Machine-learning estimates, not calculations

ML-r²SCAN+rVV10 run on P4/mbm Hf3Ge2(100) on Fm-3m Pt(100) finished: separation work = 5.6 J/m2
ML-r²SCAN+rVV10 run on trigonal MgBe₂N₂(101̄1)/cubic RuS₂(100) junction finished: separation work = 0.7 J/m2
ML-r²SCAN+rVV10 run on tetragonal K₂PdCl₄(001)/rock-salt LiF(100) junction finished: separation work = 0.2 J/m2
ML-r²SCAN+rVV10 run on Pu2C3-type Y₂C₃(100)/orthorhombic CaAg(001) junction finished: separation work = 1.6 J/m2
ML-r²SCAN+rVV10 run on cubic LaNi₂(100)/ferroelectric orthorhombic ZrO₂(100) junction (remark: this method failed a lab check: work of separation) finished: separation work = 2 J/m2
ML-r²SCAN+rVV10 run on I-42m Cu2ZnGeSe4(101) on P-3m1 MgBr2(0001) finished: separation work = 0.2 J/m2
ML-r²SCAN+rVV10 run on monoclinic ZrTe₃(001)/tetragonal AgLaOS(102) junction (remark: this method failed a lab check: work of separation) finished: separation work = 0.5 J/m2
ML-r²SCAN+rVV10 run on cubic Ge(111)/rhombohedral RbLuSe₂(0001) junction finished: separation work = 0.4 J/m2